Estimated by a model fitted to DFT

theta-Al2O3, Be_Al substitutional defect in the first coordination shell of In at a site normally held by Al by ML-predicted HSE06 (remark: shallow levels aren't counted) → thermodynamic 0/-1 level above the valence band 1.08 eV